Compound; Symmetry; Method; Remark; Result
TiBe3Al3PN8; Cc, no. 9; ML-r2SCAN meta-GGA; -; E_form -1.3 eV atom⁻¹
TbYbNi2Sb4; P212121; ML-r2SCAN meta-GGA; -; E_form -0.7 eV atom⁻¹
La12Bi3PaO28; C2/m, no. 12; ML-r2SCAN meta-GGA; -; rigidity modulus 58 GPa
Hf3Be3FeSb4As6; I-42d; ML-r²SCANh; without LO-TO splitting; highest Γ-point phonon frequency 469 cm^-1